These calculated values have been blurred a little, so none is exact

compound; space group; case; theory; remark; result
α-quartz SiO2; No. 154; substitutional carbon impurity at the silicon site neighboring a substitutional nitrogen impurity at the oxygen site; approximate HSE06; -; binding energy of the complex (neutral defects, positive if bound) 0.89 eV
sphalerite-type CdTe; -; substitutional bromine impurity at the tellurium site neighboring a cadmium vacancy; approximate HSE06; -; binding energy of the complex (neutral defects, positive if bound) 1.57 eV
HfZrO4; Pc; La on Zr's site next to Ti on Hf's site, an ordered alloy; approximate HSE06; -; binding energy of the complex ((La_Zr-Ti_Hf)⁻³ formed from La_Zr⁻¹ + Ti_Hf⁻², positive if bound) -0.43 eV
MgO; No. 225; substitutional aluminum impurity at the magnesium site neighboring a substitutional titanium impurity at the magnesium site; approximate HSE06; -; binding energy of the complex ((Al_Mg-Ti_Mg)⁰ formed from Al_Mg⁺¹ + Ti_Mg⁰ + e⁻, positive if bound) 0.14 eV
β-Ga2O3; -; substitutional germanium impurity at the gallium site neighboring a substitutional zinc impurity at the gallium site; approximate HSE06; -; binding energy of the complex ((Ge_Ga-Zn_Ga)⁺² formed from Ge_Ga⁺¹ + Zn_Ga⁺¹, positive if bound) -0.49 eV
rutile TiO2; P42/mnm; Ga on Ti's site next to Mg on Ti's site; approximate HSE06; "sensitive to the host's soft mode; the host may rearrange around Ga_Ti–Mg_Ti(+2)"; binding energy of the complex ((Ga_Ti-Mg_Ti)⁺² formed from Ga_Ti⁺¹ + Mg_Ti⁰ + h⁺, positive if bound) 0.36 eV
4H-SiC; P63mc; S on C's site next to interstitial C; approximate HSE06; S_C–C_i(-1) has rearranged away from the named sites; binding energy of the complex (n-type limit, E_F = E_c, positive if bound) 1.92 eV
monoclinic ZrO2; P21/c; Ge on Zr's site next to Si on Zr's site; approximate HSE06; -; binding energy of the complex (E_F = E_v + E_g/2, positive if bound) 0.15 eV
o-HfO2; No. 29; substitutional nitrogen impurity at the oxygen site neighboring a substitutional scandium impurity at the hafnium site; approximate HSE06; -; binding energy of the complex ((N_O-Sc_Hf)⁻² formed from N_O⁻¹ + Sc_Hf⁻¹, positive if bound) -0.33 eV
ZnTe; F-43m; P on Te's site next to interstitial H; approximate HSE06; -; binding energy of the complex (E_F = E_v + E_g/2, positive if bound) 1.44 eV
bromellite (BeO); -; beryllium divacancy; approximate HSE06; "v_Be–v_Be(-4) may not be converged; v_Be–v_Be can rearrange into a lower defect"; binding energy of the complex ((V_Be-V_Be)⁻⁴ formed from V_Be⁻² + V_Be⁻², positive if bound) -2.32 eV
α-Al2O3; R-3c; C on O's site next to Hf on Al's site; approximate HSE06; -; binding energy of the complex ((C_O-Hf_Al)⁻¹ formed from C_O⁻² + Hf_Al⁺¹, positive if bound) 1.5 eV
wurtzite GaN; No. 186; substitutional fluorine impurity at the nitrogen site neighboring a substitutional fluorine impurity at the nitrogen site; approximate HSE06; -; binding energy of the complex (n-type limit, E_F = E_c, positive if bound) 0.95 eV
diamond cubic Si; Fd-3m; Ga on Si's site next to Se on Si's site; approximate HSE06; -; binding energy of the complex (neutral defects, positive if bound) 1.85 eV
wurtzite AlN; -; substitutional silicon impurity at the aluminum site neighboring a substitutional titanium impurity at the aluminum site; approximate HSE06; -; binding energy of the complex (n-type limit, E_F = E_c, positive if bound) 0.79 eV
zircon-type HfSiO4; -; substitutional titanium impurity at the hafnium site neighboring a substitutional yttrium impurity at the hafnium site; approximate HSE06; -; binding energy of the complex (n-type limit, E_F = E_c, positive if bound) -0.48 eV
cubic BAs; -; substitutional carbon impurity at the arsenic site neighboring a boron vacancy; approximate HSE06; -; binding energy of the complex ((C_As-V_B)⁻³ formed from C_As⁻¹ + V_B⁻², positive if bound) -0.48 eV
rutile GeO2; No. 136; substitutional aluminum impurity at the germanium site neighboring a substitutional nitrogen impurity at the oxygen site; approximate HSE06; "Al_Ge–N_O(+4) may not be converged; the host may rearrange around N_O(+4)"; binding energy of the complex ((Al_Ge-N_O)⁺⁴ formed from Al_Ge⁰ + N_O⁺⁴, positive if bound) 3.48 eV
C-type Y2O3; -; substitutional aluminum impurity at the yttrium site neighboring a substitutional zirconium impurity at the yttrium site; approximate HSE06; -; binding energy of the complex (n-type limit, E_F = E_c, positive if bound) 0.25 eV
molybdenite (MoS2); No. 194; substitutional nitrogen impurity at the sulfur site neighboring a substitutional nitrogen impurity at the sulfur site; approximate HSE06; -; binding energy of the complex (p-type limit, E_F = E_v, positive if bound) 0.43 eV
CuAu-I ordered InGaAs2; P-4m2; vacancy of As next to a vacancy of In, an ordered alloy; approximate HSE06; v_In can rearrange into a lower defect; binding energy of the complex (neutral defects, positive if bound) 1.62 eV
wurtzite ZnO; -; substitutional aluminum impurity at the zinc site neighboring a substitutional gallium impurity at the zinc site; approximate HSE06; -; binding energy of the complex (neutral defects, positive if bound) -0.69 eV
Ge-I; -; substitutional boron neighboring a lithium interstitial; approximate HSE06; -; binding energy of the complex (neutral defects, positive if bound) 1.67 eV
rhombohedral LaAlO3; -; substitutional magnesium impurity at the aluminum site neighboring an aluminum vacancy; approximate HSE06; "the host may rearrange around Mg_Al–v_Al(+2); the host may rearrange around v_Al(+2); a lower state of v_Al(+2) may be missing"; binding energy of the complex (p-type limit, E_F = E_v, positive if bound) 0.6 eV
C; No. 227; substitutional beryllium neighboring substitutional magnesium; approximate HSE06; -; binding energy of the complex ((Be_C-Mg_C)⁰ formed from Be_C⁻¹ + Mg_C⁺¹, positive if bound) 6.3 eV
bixbyite Sc2O3; -; substitutional aluminum impurity at the scandium site neighboring a substitutional aluminum impurity at the scandium site; approximate HSE06; -; binding energy of the complex (neutral defects, positive if bound) -0.21 eV
InGaZnO4; No. 10; oxygen divacancy, an ordered alloy; approximate HSE06; v_O–v_O(+4) may not be converged; binding energy of the complex ((V_O-V_O)⁺⁴ formed from V_O⁺² + V_O⁺², positive if bound) -0.59 eV
zinc-blende InP; F-43m; S on P's site next to a vacancy of P; approximate HSE06; the host may rearrange around S_P–v_P(0); binding energy of the complex ((S_P-V_P)⁰ formed from S_P⁺¹ + V_P⁻¹, positive if bound) 0.33 eV